Rough figures, taken from calculations and perturbed at random.

We consider P_Si-C_N in β-Si3N4 (P63/m, hexagonal), for which the approximate r²SCAN metastable (-1/-2) level relative to the valence band maximum is about 3.02 eV.
In the case of H_i-Zr_Hf in m-HfO2, the metastable (0/-1) level relative to the valence band maximum from approximate HSE is 2.76 eV.
We report the approximate HSE metastable (0/-1) level relative to the valence band maximum for the point defect H_i in zinc-blende CdTe (F-43m, cubic) as about 1.34 eV.
Modelling P_Si-P_C in 4H-SiC with approximate r²SCAN, one finds that the metastable (+2/+1) level relative to the valence band maximum is about 2.3 eV.
If you need the metastable (+2/+1) level relative to the valence band maximum for H_i-Vac_O in alpha-quartz GeO2 (P3121, trigonal), approximate r²SCAN gives 0.64 eV.
If you need the metastable (-1/-2) level relative to the valence band maximum for the point defect Vac_Si in zircon-type HfSiO4 (remark: v_Si can rearrange into a lower defect), approximate r²SCAN gives about 2.5 eV.
As for Ti_Al-C_N in wurtzite AlN (remark: C_N–Ti_Al(+4) may not be converged), the metastable (+4/+3) level relative to the valence band maximum with approximate HSE comes out at 0.7 eV.
For a system consisting of O_i-W_In in bixbyite In2O3, the approximate HSE metastable (+2/+1) level relative to the valence band maximum is about 0.8 eV.
Property: metastable (+3/+2) level relative to the valence band maximum; system: N on O's site next to a vacancy of Mg in MgO (Fm-3m) (remark: N_O–v_Mg(+3) can rearrange into a lower defect; N_O–v_Mg can rearrange into a lower defect); approximate HSE value: about 1.36 eV.
Going by approximate PBE0, the metastable (0/-1) level relative to the valence band maximum for the point defect Sn_Hf in monoclinic HfO2 should be about 5.0 eV.
